ML-r²SCAN gives the (0001) surface plane of Cu<sub>4</sub>Ni<sub>2</sub>Te<sub>8</sub>Rh<sub>3</sub>Se<sub>4</sub> (P-3m1, No. 164) a surface energy γ of 0.3 J m-2. ML-r²SCAN predicts that glassy Fe<sub>0.58</sub>Si<sub>0.13</sub>B<sub>0.29</sub> (remark: a learned potential made the glass) has an energy of formation from the elements of -0.1 eV atom⁻¹. ML-HSE gives Cs2CoCl4 (Pnma) an optical dielectric constant of 2.6. ML-r²SCAN+rVV10 gives the (01-1) surface plane of K<sub>8</sub>Fr<sub>4</sub>I<sub>3</sub>Cl<sub>9</sub> (P1, No. 1) an ionization potential of 5.3 eV. ML-r²SCAN gives GaIr<sub>6</sub>Zn (P4/mmm, No. 123) a predicted band-gap energy of 0.0 eV. ML-r²SCAN+rVV10 predicts that TaVO<sub>5</sub>(100) covered by Ca<sub>3</sub>AsN(100) (remark: this method failed a lab check) has a separation work of 1.4 J m-2. ML-r²SCAN+rVV10 with HSE06 band edges gives TiH<sub>2</sub>(101) on an In<sub>4</sub>Sn<sub>3</sub>O<sub>12</sub>(01-1) substrate (remark: this method failed a lab check) a Schottky barrier to the conduction band of -0.6 eV. ML-r²SCAN gives NdSe<sub>2</sub> (neodymium diselenide) (P2<sub>1</sub>/c, No. 14) (remark: 4f levels left out) a predicted band-gap energy of 0.3 eV. ML-r²SCAN+U predicts that the (210) surface of BaLi4GaP3 (Pnma) has an ionization potential of 3.8 eV. an ML model of a learned potential predicts that glassy Si<sub>0.12</sub>Sb<sub>0.22</sub>Se<sub>0.4</sub>S<sub>0.26</sub> has a dens. of 3.9 g/cc. ML-r²SCAN+rVV10 gives Fm-3m MgO(100) on R-3m RbNdS2(0001) (remark: this method failed a lab check) a separation work of 0.1 J m-2. ML-HSE06+SOC gives the AlSb/AlSb heterojunction, (110) orientation, at the in-plane lattice constant of In<sub>0.125</sub>Ga<sub>0.875</sub>Sb (remark: this method failed a lab check) a valence band lineup (first layer measured from the second layer) of 0.0 eV. ML-r²SCAN gives the (211) surface plane of InBa<sub>3</sub>S<sub>4</sub>H (I4/mcm, No. 140) a surface energy γ of 0.5 J m-2. ML-r²SCAN+D3 predicts that glassy Ga<sub>0.13</sub>Se<sub>0.87</sub> (remark: a learned potential made the glass) has a predicted E<sub>g</sub> (without band tails) of 1.4 eV. an ML model of the study of adsorption in HSE06 (starting from r²SCAN+rVV10's structures) gives the (011) surface of MgWSn (Pnma) a HSE06 ΔE<sub>ads</sub>(S) of -2.2 eV. ML-r²SCAN predicts that the (11-1) surface plane of Ni<sub>8</sub>GaCrLi<sub>2</sub>O<sub>11</sub> (P2/m, No. 10) has a surface energy γ of 1.1 J m-2. ML-r²SCAN predicts that CaHf6Sn2O2F26 (P63mc) has an electron effective mass m* of 16 mₑ. ML-r²SCAN with HSE06's shift gives glassy Sc<sub>0.74</sub>Zr<sub>0.26</sub>O<sub>1.63</sub> (remark: a learned potential made the glass; this method failed a lab check) a predicted Tauc bandgap E<sub>g</sub> of 5.3 eV. ML-r²SCAN+rVV10 gives amorphous B38W22H30N10 at 2.634 g/cm³ (remark: a learned potential made the glass) an energy of formation from the elements of 0.0 eV atom⁻¹. ML-r²SCAN predicts that Ir<sub>4</sub>Sr<sub>11</sub>O<sub>24</sub> (I4<sub>1</sub>/a, No. 88) has a shear elastic modulus of 45 GPa. ML-r²SCAN with HSE06 band edges predicts that a lithium dopant on a magnesium site (Li<sub>Mg</sub>) in Zn<sub>7</sub>MgO<sub>8</sub> (Cm, No. 8) (remark: further charges may be stable) has a charge-state transition level (-1/0) referenced to the VBM of 0.6 eV. ML-r²SCAN+rVV10 with HSE06 band edges gives I-42d AgInS2(101) on P42/mnm MgF2(110) a valence band lineup (AgInS<sub>2</sub> measured from MgF<sub>2</sub>) of 5.3 eV. ML-r²SCAN+rVV10 with HSE06 band edges predicts that WN(0001) on a ZnO(11-20) substrate (remark: this method failed a lab check) has a Schottky barrier to the conduction band of -0.1 eV. ML-r²SCAN with HSE06 band edges predicts that a fluorine dopant on an oxygen site (F<sub>O</sub>) in ZnMg<sub>3</sub>O<sub>4</sub> (Pmmm, No. 47) (remark: further charges may be stable) has a charge-state transition level (0/+1) referenced to the VBM of 4.8 eV. ML-r²SCAN with HSE06 band edges predicts that MoNi<sub>4</sub>/O-terminated diamond(100) (remark: this method failed a lab check) has a Schottky barrier to the conduction band of 3.3 eV. an ML model of a learned potential gives glassy Al<sub>0.68</sub>Si<sub>0.18</sub>La<sub>0.14</sub>O<sub>1.59</sub> a dens. of 3.4 g/cc. ML-r²SCAN gives PdSn/GaN(0001) an interface energy per unit area of 1.7 J m-2. ML-PBEsol+SOC predicts that Mn<sub>12</sub>Mg<sub>2</sub>P<sub>7</sub> (P-6, No. 174) has an intrinsic resistivity at 300 K of 214 uOhm cm. ML-r²SCAN gives the (11-20) surface of CaZr2N3 (P-3m1) a vacuum work function of 2.2 eV. ML-r²SCAN+rVV10 gives glassy SiCaO<sub>x</sub>N<sub>y</sub> (Si:Ca = 83:17, O:N = 82:18) (remark: a learned potential made the glass) a dens. of 2.6 g/cc. ML-r²SCAN with HSE06's shift gives glassy SiGeAlO<sub>x</sub>N<sub>y</sub> (Si:Ge:Al = 72:18:10, O:N = 56:44) (remark: a learned potential made the glass; this method failed a lab check) a predicted Tauc bandgap E<sub>g</sub> of 4.6 eV. ML-r²SCAN+rVV10 gives Zn<sub>2</sub>Mn<sub>2</sub>La<sub>2</sub>SbAs (P-4m2, No. 115) a predicted band-gap energy of 0.0 eV.